{"compound": "Sn₃Co", "space_group": "P2₁/m, no. 11", "method": "ML-r²SCAN", "plasma frequency [eV]": 3.59}
{"compound": "amorphous Ta70P30 oxide", "method": "ML-r²SCAN+rVV10", "remark": "a learned potential made the glass", "Young's modulus [GPa]": 77}
{"compound": "PtGa₂Co₃", "space_group": "P4/mmm, no. 123", "method": "ML-r²SCAN", "estimated band gap [eV]": 0.00}
{"compound": "AuZn(110) [Pm3̄m] contact on MgAs₄(101) [P4₁2₁2]", "method": "ML-r²SCAN+rVV10 with HSE06 band edges", "remark": "this method failed a lab check", "electron barrier [eV]": 0.74}
{"compound": "Tl3Tc on amorphous SiO2", "method": "ML-r²SCAN", "remark": "a learned potential made the glass", "unrelaxed work of separation [J/m²]": 0.13}
{"compound": "Ga₂SrO₄", "space_group": "Fd3̄m, no. 227", "method": "ML-r²SCAN", "mean lattice thermal conductivity with one isotope of each element at 300 K by the Boltzmann equation in r2SCAN [W/(m K)]": 3.3}
{"compound": "FeCu(101̄)", "space_group": "C2/m, no. 12", "method": "ML-r²SCAN+rVV10", "work function [eV]": 4.45}
{"compound": "FeBa₃Cu₄Si₈O₂₄", "space_group": "P1, no. 1", "method": "ML-HSE", "estimated band gap [eV]": 2.44}